Estimates for ideal, clean interfaces

cubic Ir(110) on top of monoclinic SrGa4O7(110) / ML-estimated r2SCAN+rVV10 (remark: this method failed a lab check: work of separation) / work of separation: 1.9 J/m²
cubic Fe4N(111) on top of hexagonal MoTe2(0001) / ML-estimated r2SCAN+rVV10 (remark: this method failed a lab check: work of separation) / work of separation: 1.3 J/m²
C2/m Ni3Sn4(100) on Pm-3m CoGa(111) / ML-estimated r2SCAN+rVV10 / work of separation: 3.5 J/m²
P-3m1 Co2AlSi2(01-11) on C2/c Bi2Ti4O11(201) / ML-estimated r2SCAN+rVV10 (remark: this method failed a lab check: work of separation) / work of separation: 1.4 J/m²
P-3m1 HfTe2(0001) on P63/mcm Zr5Al3C(0001) / ML-estimated r2SCAN+rVV10 / work of separation: 1.4 J/m²
cubic TaIr3(100) on top of tetragonal NbPd3(001) / ML-estimated r2SCAN+rVV10 / work of separation: 7 J/m²
P63/mmc Zn(0001) on Pm-3m SrTl(111) / ML-estimated r2SCAN+rVV10 / work of separation: 1.2 J/m²
cubic RuAl(100) on top of cubic TaIr3(111) / ML-estimated r2SCAN+rVV10 / work of separation: 5.3 J/m²
Pmmn Cu3Ge(001) on Fd-3m Ge(110) / ML-estimated r2SCAN+rVV10 (remark: this method failed a lab check: work of separation) / work of separation: 1.9 J/m²
orthorhombic IrSi(010) on top of tetragonal Fe2B(101) / ML-estimated r2SCAN+rVV10 / work of separation: 3.8 J/m²
orthorhombic V3B4(001) on top of tetragonal InGaSb2(112) [zincblende (110)] / ML-estimated r2SCAN+rVV10 (remark: this method failed a lab check: work of separation) / work of separation: 2.5 J/m²
Be(0001) on CaZrO3(001) (orthorhombic perovskite structure) / ML-estimated r2SCAN+rVV10 (remark: this method failed a lab check: a work of adhesion's change between two substrates) / work of separation: 1.2 J/m²
hexagonal YB2(10-11) on top of cubic Ir(110) / ML-estimated r2SCAN+rVV10 / work of separation: 4.5 J/m²
tetragonal Hf2Ge(101) on top of cubic HoTl(100) / ML-estimated r2SCAN+rVV10 / work of separation: 2.8 J/m²
bcc V(110) on top of tetragonal Bi2O2Se(103) / ML-estimated r2SCAN+rVV10 (remark: this method failed a lab check: work of separation) / work of separation: 3.4 J/m²
tetragonal NbP(101) on top of tetragonal CuAu(110) / ML-estimated r2SCAN+rVV10 / work of separation: 3 J/m²